Machine-learning estimates, not calculations

Crystal	Method	Remark	Result
Immm Rb2PtS2 (001) with a R32 nickel subsulfide (10-11) overlayer	ML-r2SCAN+rVV10	this method failed a lab check: work of separation	work per unit area to separate the interface into two free surfaces 0.48 J m-2
P4/nmm praseodymium oxybromide (001) with a Pm-3m SrMg (110) overlayer	ML-r2SCAN+rVV10	this method failed a lab check: work of separation	work per unit area to separate the interface into two free surfaces 0.33 J m-2
Fd-3m MgRh2O4 (111) with a Pna21 zinc silicon nitride (100) overlayer	ML-r2SCAN+rVV10	-	work per unit area to separate the interface into two free surfaces 2.8 J m-2
titanium nitride (110)/lithium (110) interface	ML-r2SCAN+rVV10	this method has passed no lab check, and failed one on pairs that react	reversible work per unit area to separate the interface into two free surfaces 2.37 J m-2